Surrogate-model predictions for materials that may not exist

formula & symmetry & system & theory & remark & result \\
\hline
CaSb2H2F14 & P21/c & - & ML-DFT (r2SCAN) & - & E_f -2.61 eV per atom \\
Al(111)/rutile-structured SiO2(110) stack & - & - & ML-r2SCAN+rVV10 with HSE06 band edges & - & barrier height Φ_Bn 3.02 eV \\
CuCdScS3 & R3m & nitrogen substituting for sulfur (N(S)), in the growth that favours it most & ML-r2SCAN with HSE06 band edges & further charges may be stable & formation energy with the Fermi level at midgap 1.70 eV \\
ZrNbSn2 & P4/mmm & - & ML-DFT (r2SCAN) & - & unscreened plasma frequency 4.86 eV \\